Crystal & Symmetry & Theory & Bulk resistivity at room temperature [μΩ cm] \\
\hline
BaRuRhGe$_{2}$ & I-4m2 & ML-r2SCAN & 21.3 \\
Sr$_{2}$La$_{6}$TiF$_{6}$ & Pmmm & ML-r2SCAN & 90 \\
CaZr$_{3}$CoBH$_{10}$ & P4/nmm & ML-r2SCAN & 37.4 \\
HfMnAu$_{6}$ & C2/m & ML-r2SCAN & 19.1 \\
Th2BeBN & P63/mmc & ML-r2SCAN & 39.5 \\
Ti$_{14}$Nb$_{21}$ZnSn$_{14}$ & P-3m1 & ML-PBEsol & 164 \\
AuPtNi & P-62m & ML-PBEsol & 14.7 \\
PdPt$_{5}$ & P4/mmm & ML-PBEsol & 11.8 \\
Lu3GaN2 & P63/mmc & ML-PBEsol & 26.1 \\
Pt2Si & P-62m & ML-r2SCAN & 24.9 \\
Y$_{2}$Ni$_{3}$B$_{6}$ & Cmmm & ML-r2SCAN & 26.4 \\
Y$_{8}$Nb$_{7}$Si$_{5}$Ge$_{7}$ & Cmc2$_{1}$ & ML-r2SCAN & 90 \\
Ba$_{2}$Ni$_{3}$Si$_{5}$ & Ibam & ML-r2SCAN & 55 \\
ZrNbC$_{16}$ & Cm & ML-r2SCAN & 50 \\
PtAu$_{3}$ & Pmmm & ML-r2SCAN & 4.29 \\
Mg$_{2}$NiZn$_{3}$ & R-3m & ML-r2SCAN & 8.5 \\
Ti7Ge & Pma2 & ML-r2SCAN & 146 \\
MgSc$_{2}$Ga$_{6}$Rh$_{3}$ & P-4m2 & ML-r2SCAN & 41.7 \\
Pt$_{5}$ZnP & P4/mmm & ML-r2SCAN & 21.8 \\
BaSn$_{2}$ & Cmmm & ML-r2SCAN & 65 \\
Y$_{3}$Sn$_{2}$Te$_{4}$Se$_{3}$ & P3m1 & ML-PBEsol & 97 \\
LiPt4 & I4/m & ML-r2SCAN & 27.7 \\
W$_{4}$Mo$_{3}$Cr & P4/mmm & ML-PBEsol & 7.7 \\
YSi$_{2}$IBr & P6$_{3}$/mmc & ML-PBEsol + spin-orbit coupling & 43.6 \\
SrPt$_{2}$SnSi & P4/nmm & ML-r2SCAN & 27.5 \\
HfGaSi & Cmcm & ML-r2SCAN & 17.1 \\
BaFeGe$_{3}$ & P-4m2 & ML-r2SCAN & 66 \\
Sc2Pd3Ru4Pt3S4 & R3m & ML-PBEsol + spin-orbit coupling & 77 \\
Sr$_{2}$La$_{4}$Al$_{9}$Cu$_{2}$ & R-3m & ML-PBEsol + spin-orbit coupling & 70 \\
LaRu2 & Fd-3m & ML-r2SCAN & 85 \\
Sc$_{2}$SnTe & R-3m & ML-r2SCAN & 25.4 \\
SrNiPdBi$_{2}$ & P2$_{1}$/m & ML-r2SCAN & 34.4 \\